Learned estimates of DFT results for known or invented materials (not simulated directly).

[ML-r²SCAN+rVV10] AcAg2I5 (10-10) in P6_3/m, No. 176: ionization energy = 6.24 eV
[ML-r²SCAN+rVV10] Sr2Te6Tl3U (10-1) in C2/m, No. 12: ionization energy = 4.59 eV
[ML-r²SCAN+rVV10] AgAlTe2 (110) in I-42d, No. 122: ionization energy = 5.58 eV
[ML-r²SCAN+rVV10] BaGe2O5 (110) in P-1, No. 2: ionization energy = 6.31 eV
[ML-DFT-r2SCAN] BaCO3 (101) in P2_1/m, No. 11: ionization energy = 5.43 eV
[ML-r²SCAN+rVV10] AlAs3CdGe (010) in Cc, No. 9: ionization energy = 5.30 eV
[ML-DFT-r2SCAN] BaO6Pa2 (112) in Immm, No. 71: ionization energy = 6.02 eV
[ML-DFT-r2SCAN] Ag3Te3Y (2-1-13) in R-3, No. 148: ionization energy = 5.16 eV